Surrogate-model predictions

Q: What does ML-r2SCAN+rVV10 give for Sr3SiO(100) [Pnma] covered by iron rhodium (110) [Pm-3m] (remark: this method failed a lab check: work of separation)?
A: The work of separation W_sep is 1.53 J/m².

Q: What does ML-r2SCAN+rVV10 give for P4/mmm MnPt(001) on F-43m CdTe(100) (remark: this method failed a lab check: work of separation)?
A: The work of separation W_sep is 1.34 J/m².

Task: estimate the ML-r2SCAN+rVV10 result for P6222 NbSi2(0001) on R-3m Cs2O(0001) (remark: this method failed a lab check: work of separation).
Answer: work of separation W_sep 0.51 J/m²

Task: estimate the ML-r2SCAN+rVV10 result for vanadium pentoxide (001) [P21/m] covered by niobium diboride (0001) [P6/mmm] (remark: this method failed a lab check: work of separation).
Answer: work of separation W_sep 3.63 J/m²

Q: What does ML-r2SCAN+rVV10 give for ruthenium aluminide (110) bonded to tin dioxide (110) (remark: this method failed a lab check: a work of adhesion's change between two substrates)?
A: The work of separation W_sep is 2.32 J/m².

Task: estimate the ML-r2SCAN+rVV10 result for niobium diboride (0001) [P6/mmm] covered by AuSn4(010) [Ccce].
Answer: work of separation W_sep 3.37 J/m²

Task: estimate the ML-r2SCAN+rVV10 result for Re(0001) on Al-ended V2AlC(0001) (211 MAX structure) (remark: this method has passed no lab check, and failed one on pairs that react).
Answer: work of separation W_sep 4.32 J/m²

Q: What does ML-r2SCAN+rVV10 give for lead sesquioxide (10-1) [P21/c] covered by potassium telluride (110) [Fm-3m]?
A: The work of separation W_sep is 0.83 J/m².

Task: estimate the ML-r2SCAN+rVV10 result for NbGa3(112) [I4/mmm] covered by Sb2Te(0001) [P-3m1].
Answer: work of separation W_sep 1.03 J/m²

Task: estimate the ML-r2SCAN+rVV10 result for erbium antimonide (100) [Fm-3m] covered by cobalt monosilicide (110) [P213].
Answer: work of separation W_sep 1.6 J/m²

Task: estimate the ML-r2SCAN+rVV10 result for barium magnesium fluoride (010) [Cmc21] covered by silver sulfate (011) [Fddd].
Answer: work of separation W_sep 0.71 J/m²

Task: estimate the ML-r2SCAN+rVV10 result for SmRh(111) [Pm-3m] covered by Ta2Ni(110) [I4/mcm].
Answer: work of separation W_sep 4.48 J/m²